1. C4H7CdN3O6S (No. 2): ML-r²SCAN and r²SCAN+rVV10 electronic permittivity 2.69